Estimates, from a fitted model

Columns: ML-estimated resistivity [μΩ·cm]; ML-estimated Young's modulus [GPa]
EuNiGe₂.₅Bi₀.₅ = 79 100
V₁₀.₁₂Nb₀.₈₈Ge₈ = 250 240
Ni₅NdP₃ = 90 200
HoAl₁₀Ir₂ = 53 180
HfIO = 90 70
EuAl9Se2 = 90 90
TaSnP (space group P4/nmm) = 76 180
SnPtSi = 36 100
MgCo₄Ni = 23 170
TiNiCu₂ = 31 160
CoGaGe = 47 170
Sr₃Fe₄Sb₁₃ = 180 79
Hf₀.₁₄Mo₀.₈₆ = 11 280
BaNa₂Mn₂H₂ = 230 37
Ho₄MnPd = 170 58
Hf4Pd2O = 280 140
Er₃Sb₄P = 100 90
Fe₂As₂Au (space group I4/mmm) = 160 110
NbTe = 75 140
Ge₁₂NdNi₄ = 73 130
GdNi₄P₂ = 90 190
YFeGe = 190 140
Mo0.8Ta0.2 = 6.4 320
FeIr₆.₅₈Hg₀.₄₂ = 25 410